## monoclinic NbTiYO6 [P21/c], V_O[0] defect, in the oxygen-rich limit
ML-r²SCAN+rVV10 results
energy of formation: 5.99 eV

## rhombohedral HfBe2O4 [R-3]
ML-HSE results
estimated energy band gap: 6.60 eV

## Ti alloyed with Te (T = 750 K)
ML-r²SCAN results
Gibbs free energy of grain boundary segregation: -0.44 eV

## Si0.69Ge0.18Ga0.07Al0.06O1.935 glass
ML-r²SCAN results
remark: a learned potential made the glass
dielectric constant κ (static): 4.47

## hexagonal Zr2Sc3Si3 [P63/mcm], (10-12) surface plane
ML-r²SCAN results
vacuum work function: 3.73 eV

## W/β-Ga2O3(001) interface
ML-r²SCAN results
interface energy per unit area: 1.69 J m-2

## hexagonal C(0001) on top of cubic SrO(100)
ML-r²SCAN+rVV10 with HSE06 band edges results
remark: this method failed a lab check
electron injection barrier: 3.96 eV

## monoclinic ordered Ba0.5Sr0.5ZnF4 [C2/m]
ML-HSE results
estimated energy band gap: 6.89 eV

## orthorhombic TcScLu2C4 [Immm]
ML-HSE results
estimated energy band gap: 0.00 eV

## trigonal GaLaTeO6 [P312], pair of La_Ga and Ga_La antisite defects, charge: 0
ML-r²SCAN results
E_f (close antisite pair): 3.67 eV

## cubic Cu [Fm-3m], dilute Ba impurity
ML-r²SCAN results
solution energy relative to the elemental solute: 4.31 eV

## tetragonal Ga4Ge5Sb4 [I41md]
ML-r²SCAN+rVV10 results
estimated energy band gap: 0.00 eV

## YRh2In [R3m]
ML-r²SCAN results
compression modulus: 125 GPa

## trigonal MgI2(0001) covered by orthorhombic TiP2S6(100)
ML-r²SCAN+rVV10 results
remark: this method failed a lab check
work of separation W_sep: 0.12 J m-2

## rhombohedral MoSr4O6 [R-3c]
ML-DD-r²SCANH with spin-orbit coupling results
estimated energy band gap: 2.22 eV

## monoclinic BiLaSr2O6 [C2/m], pair of La_Sr and Sr_La antisite defects, charge: 0
ML-r²SCAN results
E_f (close antisite pair): 0.48 eV